Estimates for ideal, clean interfaces

W5Si3(110) [I4/mcm]/FeCo(110) [Pm-3m] junction; surrogate r²SCAN+rVV10; work of separation: 4.5 J/m²
P4/nmm PaAs2(001) on P63/mmc Zr2InN(0001); surrogate r²SCAN+rVV10; work of separation: 3.2 J/m²
Fm-3m Ni(111) on P63/mmc MoSe2(0001); surrogate r²SCAN+rVV10 (remark: this method failed a lab check: work of separation); work of separation: 1.5 J/m²
P42/nmc ZrO2(100) on R-3m NaLuS2(10-14); surrogate r²SCAN+rVV10; work of separation: 0.9 J/m²
ZrH2(112) [I4/mmm]/ZnWO4(010) [P2/c] junction; surrogate r²SCAN+rVV10 (remark: this method failed a lab check: work of separation); work of separation: 1.6 J/m²
P6/mmm TaB2(10-11) on C2/m BaBiO3(10-1); surrogate r²SCAN+rVV10 (remark: this method failed a lab check: work of separation); work of separation: 2.9 J/m²
Mo2C(010) [Pbcn]/Na(110) [Im-3m] junction; surrogate r²SCAN+rVV10; work of separation: 1.7 J/m²
Pnma PdGe(101) on I4/mcm Co2B(110); surrogate r²SCAN+rVV10; work of separation: 4.2 J/m²